Learned estimates of DFT results for materials that may not exist

BaZn2(AsO4)2 (P21/c), Y on Zn's site | ML-r²SCAN with HSE06 band edges (remark: further charges may be stable) | transition level ε(0/−1) measured from the VBM 4.08 eV
PdSeO3 (P2_1/m, No. 11), Cl_O | ML-HSE (remark: further charges may be stable) | transition level ε(0/−1) measured from the VBM 1.92 eV
HgMgTeO (R3m, No. 160), Li_Hg | ML-HSE (remark: further charges may be stable) | transition level ε(0/−1) measured from the VBM 0.04 eV
BaBi2O4 (C2/m, No. 12), Na_Ba | ML-HSE (remark: further charges may be stable) | transition level ε(0/−1) measured from the VBM 0.53 eV
MnO2 (Pa-3, No. 205), N_O | ML-r²SCAN with HSE06 band edges (remark: further charges may be stable) | transition level ε(0/−1) measured from the VBM 1.57 eV
Ba3Sn2P4 (P2_1/c, No. 14), Cs_Ba | ML-r²SCAN with HSE06 band edges (remark: further charges may be stable) | transition level ε(0/−1) measured from the VBM 0.13 eV
BaAcGaTiO6 (F-43m, No. 216), Zn_Ga | ML-r²SCAN with HSE06 band edges (remark: further charges may be stable) | transition level ε(0/−1) measured from the VBM 0.64 eV
GeS2 (P2_1/c, No. 14), C_S | ML-HSE (remark: further charges may be stable) | transition level ε(0/−1) measured from the VBM 2.23 eV
InBO2 (P-6m2, No. 187), V_B | ML-HSE (remark: further charges may be stable) | transition level ε(0/−1) measured from the VBM 0.26 eV
CuSbS2 (Pnma), Ag on Cu's site | ML-r²SCAN+rVV10 with HSE06 band edges (remark: further charges may be stable) | transition level ε(0/−1) measured from the VBM 1.34 eV
ordered In0.5Ga0.5As (P-4m2, No. 115), Mg_In | ML-r²SCAN+rVV10 with HSE06 band edges (remark: further charges may be stable) | transition level ε(0/−1) measured from the VBM 0.02 eV
Cu2InAlS4 (I-42m), Ni on In's site | ML-r²SCAN with HSE06 band edges (remark: further charges may be stable) | transition level ε(0/−1) measured from the VBM 0.79 eV
La2O2Te (I4/mmm, No. 139), Sb_O | ML-HSE (remark: further charges may be stable) | transition level ε(0/−1) measured from the VBM 0.96 eV
BaAsSe3 (P2_1/c, No. 14), N_Se | ML-HSE (remark: further charges may be stable) | transition level ε(0/−1) measured from the VBM 0.93 eV
SrS3 (Aea2, No. 41), Ge_S | ML-r²SCAN+rVV10 with HSE06 band edges (remark: further charges may be stable) | transition level ε(0/−1) measured from the VBM 1.26 eV
ZnS (R3m, No. 160), Au_Zn | ML-r²SCAN with HSE06 band edges (remark: further charges may be stable) | transition level ε(0/−1) measured from the VBM 1.15 eV